The tabulated ML-estimated band gap of Ba0.44Sr1.56ZnWO6 is 3.78 electron-volts.